Machine-learning estimates, not calculations

Br migration by the interstitial mechanism in BeO (space group P63mc) (wurtzite, charge +1) was studied in ML-estimated HSE06, where its migration barrier equals 1.24 eV.